Formula & Space group & System & Functional & Remark & Result \\
\hline
Sn2Ni8FeSe2 & R3, rhombohedral & - & ML-r2SCAN & - & shear modulus of elasticity 41.3 GPa \\
Y5RhPd2 & Pbam & - & ML-HSE06 & - & estimated Eg 0.00 eV \\
Pb4Sn4Ti3HfO24 & Pc, monoclinic & - & ML-r2SCAN & - & estimated Eg 1.44 eV \\
ZrN(100)/single-layer arsenene junction & - & - & ML-r2SCAN+rVV10 & - & unrelaxed W_sep 1.34 J/m² \\
amorphous Si32B34N34 at 2.064 g/cm³ & - & - & ML-r2SCAN+rVV10 & a learned potential made the glass & formation energy per atom (E_form) -0.43 eV per atom \\
Ca3TeSe2 & P-3m1 & - & ML-r2SCAN and r2SCAN+rVV10 & - & static k value 11.0 \\
Pb4Mn2PaScS10 & Cc, monoclinic & - & ML-r2SCAN+rVV10 & - & conduction-band effective mass 8.3 m_e \\
BaCu/a-ZrO2, with 2 interfacial O atoms per nm² & - & - & ML-r2SCAN & a learned potential made the glass & rigid work of separation 2.77 J/m² \\
a-Ge80N20 (at.%, mass density 2.382 g cm⁻³) & - & - & ML-r2SCAN+rVV10 & a learned potential made the glass & Young's modulus 105 GPa \\
InCoMg & P4_2/mmc, tetragonal & - & ML-r2SCAN & - & Drude plasma energy ħΩ_p 2.15 eV \\
In0.5Ga0.5As0.5625Sb0.4375/Zn0.5Cd0.5S0.125Se0.125Te0.75 on InP(001) & - & - & ML-HSE06 + SOC & this method failed a lab check & electron barrier from In0.5Ga0.5As0.5625Sb0.4375 into Zn0.5Cd0.5S0.125Se0.125Te0.75 0.47 eV \\
TaZr & Cmmm, orthorhombic & (131) surface plane & ML-r2SCAN & - & work function φ 3.94 eV \\
Cu2Ta & Pm, monoclinic & (021) surface plane & ML-r2SCAN & - & work function φ 4.52 eV \\
a-As46Te21Se33 & - & - & ML-r2SCAN+D3 & a learned potential made the glass & formation energy per atom (ΔEf) 0.05 eV per atom \\
Ca4Si2Te3Se3S2 & P21/m & - & ML-r2SCAN and r2SCAN+rVV10 & - & static k value 13.7 \\
Cmc21 Ge2ON2(100) on I-42d SiO2(101) & - & - & ML-r2SCAN+rVV10 with HSE06 band edges & - & hole barrier from Ge2ON2 into SiO2 1.07 eV \\
In10ZnCs8 & P4/nnc, tetragonal & - & ML-r2SCAN & - & electronic contribution to the dielectric constant from r2SCAN 10.0 \\
Tl(0001) on SrO(110) (rock salt structure) & - & - & ML-r2SCAN+rVV10 with HSE06 band edges & - & n-type SBH 1.55 eV \\
a-(HfO2)0.54(Ga2O3)0.234(Ta2O5)0.226 & - & - & ML-r2SCAN+rVV10 & a learned potential made the glass & formation energy per atom (E_form) -3.01 eV per atom \\
amorphous SiO2/HfO2 stack with an oxide layer whose cations are 75% beryllium and 25% lutetium & - & - & ML-r2SCAN & a learned potential made the glass; this method failed a lab check; the HfO2 is largely crystalline & ΔVT -0.034 V \\
Ti7Ba2O18 & P1, triclinic & - & ML-r2SCAN & - & bulk modulus B0 115 GPa \\
Ni2BaAs2 & P2_1/c, monoclinic & (21-2) surface plane & ML-r2SCAN+rVV10 & - & work function φ 3.58 eV \\
CaCdO2 & C2/m & (31-1) surface & ML-r2SCAN & - & surface formation energy 0.75 J/m² \\
Ca3B3As6Pb2Au6 & I23, cubic & - & ML-r2SCAN & - & average linear thermal expansion coefficient at room temperature 16.6 ppm/K \\